Learned estimates of DFT results for real and hypothetical materials (not first-principles results):

cubic dysprosium gallium oxide (DyGaO3) [Pm-3m, No. 221] / ML-r2SCAN / ε_inf 4.58
RbGa3Te4 [P2/m] / ML-r2SCAN / ε∞ (r2SCAN) 6.99
CoHfS3 [C2/m] / ML-r²SCAN and r²SCAN+rVV10 / ε_inf 9.5
orthorhombic LiNbO2F2 [Amm2, No. 38] / ML-r2SCAN / ε∞ (r2SCAN) 3.49
trigonal Na2LaAcO2N2H2 [P-3m1, No. 164] / ML-HSE06 / ε_inf 3.75
tetragonal AlVSbO6 [P4_2nm, No. 102] / ML-HSE06 / ε_inf 4.69
AgZn2BO4 [I-42m] / ML-r2SCAN / ε∞ (r2SCAN) 4.32
ZnAl2S4 [Pm] / ML-r2SCAN / ε_inf 4.87
Ta2Mo2O11 [R-3m] / ML-HSE06 / ε_inf 3.90
tetragonal rubidium mercury palladium chloride (Rb2HgPdCl6) [I4/mmm, No. 139] / ML-HSE06 / ε_inf 3.80
Mg7Cd7In2Te19 [P-3] / ML-r²SCAN and r²SCAN+rVV10 / ε_inf 7.14
triclinic La3BeTl3CrCu9S13 [P1, No. 1] / ML-r2SCAN / ε∞ (r2SCAN) 8.5